# Output of a DFT surrogate for real and hypothetical materials (not calculations)

Ca3NbB7 [Cmcm] was studied in ML-DFT (r2SCAN), where its transverse sound speed equals 5.35 km/s.
Within ML-DFT (r2SCAN), RhGeGa [F-43m] is found to have a transverse sound speed of 1.57 km/s.
V8GaC4 [P6_3/mmc] was studied in ML-DFT (r2SCAN), where its transverse sound speed equals 4.30 km/s.
Within ML-DFT (r2SCAN), TiZnCo2Pt2Ga2 [P-4m2] is found to have a transverse sound speed of 2.39 km/s.
Ca(PH6)2 [P-4m2] was studied in ML-r2SCAN+rVV10, where its transverse sound speed equals 2.66 km/s.
Within ML-r2SCAN+rVV10, ordered Cd0.8Zn0.2Te [I-4] is found to have a transverse sound speed of 1.63 km/s.
Within ML-DFT (r2SCAN), TiTaGe [P-62m] is found to have a transverse sound speed of 2.96 km/s.
Within ML-r2SCAN+rVV10, Cr4AsSe2 [R-3m] is found to have a transverse sound speed of 2.40 km/s.
Within ML-DFT (r2SCAN), PaAu3 [P63/mmc] is found to have a transverse sound speed of 1.38 km/s.
Within ML-r2SCAN+U, CrBr2·2H2O [C2/m] is found to have a transverse sound speed of 1.70 km/s.
Mg3Ir2In [P4/mmm] was studied in ML-DFT (r2SCAN), where its transverse sound speed equals 2.25 km/s.
Within ML-DFT (r2SCAN), CdCo2P2 [I4/mmm] is found to have a transverse sound speed of 2.67 km/s.